Neural-network predictions for real and hypothetical materials

| Crystal | Space group | Method | Mean linear thermal expansion at 300 K [ppm/K] |
|---|---|---|---|
| Cs₂IMn₂O₁₂Tc | C2/m | ML-DFT (r2SCAN) | 14.1 |